Approximate values: calculated results with some random noise added.

The GB segregation energy at the energetically preferred site that approximate r2SCAN assigns to B in Co at 700 K is about -2.09 eV.
Property: energy at the substitutional site in the seventh Ge atomic layer relative to the main interface site; system: GaAs on Ge(001) with Zn incorporated on Ge sites at the interface (incorporated dose: 1.55x10^14 at/cm2); approximate r2SCAN value: about 0.64 eV.
We consider a substitutional C dopant neighboring a substitutional Sb dopant in Si, for which the approximate r2SCAN (+1/0) level relative to the valence band maximum is about 0.92 eV.
For the Eb (energy cost of separating the pair) for Fermi level in the middle of the gap for a N-for-O substitution neighboring a Si-for-Sc substitution in bixbyite Sc2O3, the approximate HSE06 value is about 0.6 eV.
For a missing O atom neighboring H at an interstitial site in alpha-Al2O3 (R-3c), approximate r2SCAN gives the metastable (−1/−2) level relative to the valence band maximum as about 7.01 eV.
For a system consisting of an As-for-N substitution neighboring a Fe-for-Ga substitution in GaN, the approximate HSE06 Eb (energy cost of separating the pair) for neutral pair from neutral constituents is about -0.1 eV.
The approximate r2SCAN result for the work of separation with slabs frozen at the interface geometry of crystalline OsRu on top of a-ZrO2 (remark: a learned potential made the glass) is 1.80 J m-2.
Modelling a C-for-N substitution neighboring a missing N atom in GaN with approximate HSE06, one finds that the Eb (energy cost of separating the pair) for neutral pair from neutral constituents is about 2.6 eV.
The GB segregation energy at the energetically preferred site obtained with approximate r2SCAN for O in Ru at 400 K is about -1.52 eV.
[approximate HSE06] The Eb (energy cost of separating the pair) for neutral pair from neutral constituents for a Ga-for-Si substitution neighboring O at an interstitial site in zinc-blende Si0.5Ge0.5 (atomically ordered alloy) is about 0.12 eV.
The Eb (energy cost of separating the pair) for neutral pair from neutral constituents for a Ga-for-Al substitution neighboring a Zn-for-Al substitution in AlN, according to approximate HSE06, is -0.23 eV.
When P substituting for Si in the film (site 1, 2 Ti and 2 Si neighbors) of the amorphous Ti0.50Si0.50/Si contact (wide sample 9) is treated with approximate HSE06 + spin-orbit coupling, the bulk-to-site segregation energy is -0.94 eV.
